Estimates, from a fitted model

ML-estimated formation enthalpy [eV atom⁻¹]
AuGe₃ (gold germanide), 0.04
Rb₃HO, -0.9
Br₃Rh (C2/m), -0.59
BeK₆Se₂F₄, -2.4
BaSe₂O₃, -1.7
LaCl₃O₉, -0.79
Cu0.89Mn0.11SeO3, -1.0
Cs2F2Cl2O5 (C2/c), -1.0
Ca₂NiMoO₆ (calcium nickel molybdenum oxide), -2.5
Li2GeMnMoO7, -2.1
Eu₁₄Si₁₉ (europium silicide), -0.67
SmO₂ (samarium oxide), -3.3
BrNbO₅, -1.2
BaO25SeSn6Tm6, -2.8
TiFeCl₆ (titanium iron chloride), -1.5
LiErCs₂Br₆ (lithium erbium cesium bromide), -2.2
LiSmO2, -3.2
Eu₉Gd₂Si₂₇ (europium gadolinium silicide), -0.53
CoIn₂Se₄ (cobalt indium selenide), -0.56
PtC (platinum carbide), 0.29
Fe₂Ga₅ intermetallic, -0.19
PH₄O₄F, -1.6
Rb₂PdCl₄ (rubidium palladium chloride), -1.6
C₃N, 0.19
AgTe6, -0.03
ZrCo₃ intermetallic, -0.29
Te17O47, -1.0
NbBr₃ (niobium bromide), -1.1
GdAg3O3, -1.5
Rh15Si4, -0.43
CeSe6Sn2 (C2/m), -0.9
Rb₂NaLaF₆ (rubidium sodium lanthanum fluoride), -3.6